Please note that all values here are machine-learned estimates of the indicated method's results, not actual calculations or measurements. Some random noise has been added.

ML-estimated r2SCAN puts the work of separation after relaxation for In(101) deposited over 8.6 C atoms per square nanometre on B-ended VB2(0001) (aluminium diboride structure) (remark: not checked against measurements) at about 0.6 J/m².
At the ML-estimated r2SCAN+rVV10 level, the relaxed work of separation for NiAl(110) on α-MoB-type WB(112) with a sheet density of 2.6e14 C atoms per cm² where the two meet (remark: this method has passed no lab check, and failed one on pairs that react) is 3.22 J/m².
Modelling Mo(110) on rock salt-type NbC(001) with F impurities at 1.1e15 cm⁻² between them (remark: not checked against measurements) with ML-estimated r2SCAN, one finds that the work of adhesion (energy per area to part the interface into relaxed surfaces, leaving the impurity where the energy is lower) is 0.9 J/m2.
We consider an interface holding H at an areal density of 11.7 nm^-2 between Al(111) and TaB(111) (CrB structure) (remark: this method has passed no lab check, and failed one on pairs that react), for which the ML-estimated r2SCAN+rVV10 work of separation is 1.2 J/m².
For reference, the ML-estimated r2SCAN+rVV10 work of separation (relaxed separated slabs minus the joined interface, per unit area, with the impurity on its preferred side) for the Ag(111)-on-W2C(111) (ζ-Fe2N structure) interface carrying Cr at a coverage of 2/3 ML (remark: this method has passed no lab check, and failed one on pairs that react) is 3.07 J/m².
For LiF(001) (rock salt structure) covered first with B at an areal density of 5.8 nm^-2 and then with Rh(111) (remark: not checked against measurements), we find the ML-estimated r2SCAN relaxed film-substrate work of separation to be about 0.5 J/m2.
For the work of separation after relaxation of a film of Ta(110) on Ta2O5(100) (B-type pentoxide structure) with 7.5e14 atoms/cm² of Al at the interface (remark: this method failed a lab check: a work of adhesion's change between two substrates), ML-estimated r2SCAN+rVV10 yields 1.4 J/m2.
As for Bi(0001) in contact with BiOCl(001) (matlockite structure) across an interface containing 7.4 atoms/nm² of Zr (remark: this method failed a lab check: a work of adhesion's change between two substrates), the relaxed work of separation (cost per unit area of detaching the film, with the impurity on the more favourable face) with ML-estimated r2SCAN+rVV10 comes out at 0.3 J/m².
ML-estimated r2SCAN+rVV10 predicts the film-substrate work of separation (including relaxation, with the impurity remaining on the surface where it is more stable) for Ag(111) on B-ended aluminium diboride-type TaB2(0001) with 3.5e14 Ti atoms per square centimetre trapped beneath the film (remark: this method has passed no lab check, and failed one on pairs that react) to be about 2.8 J/m².
In the ML-estimated r2SCAN description of the In(101)/rock salt-type SrO(001) boundary decorated with 0.38 ML of B (remark: not checked against measurements), the relaxed work of adhesion is 0.7 J/m².
For an interface holding H at a dose of 1.0e15 cm^-2 between Fe(110) and O-ended PdCoO2(0001) (delafossite structure) (remark: this method has passed no lab check, and failed one on pairs that react), we find the ML-estimated r2SCAN+rVV10 relaxed work of adhesion to be 2.77 J/m2.
Going by ML-estimated r2SCAN+rVV10, the relaxed interfacial work of separation for an overlayer of Rh(111) on rutile-type OsO2(101) with Cl impurities at 2.0e14 cm⁻² at the buried interface (remark: this method has passed no lab check, and failed one on pairs that react) should be 1.3 J/m².
The value we adopt for the ML-estimated r2SCAN+rVV10 relaxed film-substrate work of separation of the Ca(111)/Ti-ended 211 MAX-type Ti2AlC(0001) stack with an amount of N equivalent to 0.86 ML between the layers (remark: this method has passed no lab check, and failed one on pairs that react) is 2.6 J/m².
Method: ML-estimated r2SCAN; property: separation energy per unit area (after relaxation, impurity kept on the side that minimizes the energy); structure: the Au(001)-on-HfO2(111) (baddeleyite structure) interface carrying S at a dose of 4.1e14 cm^-2 (remark: not checked against measurements); value: 0.1 J/m2.
Property: separation energy per unit area (after relaxation, impurity kept on the side that minimizes the energy); system: Pd(111) on delafossite-type PtCoO2(11-20) with 13.9 atoms of Mn per square nanometre between them (remark: not checked against measurements); ML-estimated r2SCAN value: 3.8 J/m².
Within ML-estimated r2SCAN, the impurity-modified work of separation for B-ended ScB2(11-21) (aluminium diboride structure) coated with Sn(100), with 6.7 Zr atoms per square nanometre at the boundary (remark: not checked against measurements) comes to 2.5 J/m².
This section concerns Rh(001) on ZnGa2O4(001) (spinel structure) with 8.7e14 atoms/cm² of Cl between them (remark: not checked against measurements), whose impurity-modified work of separation in ML-estimated r2SCAN is 0.2 J/m².
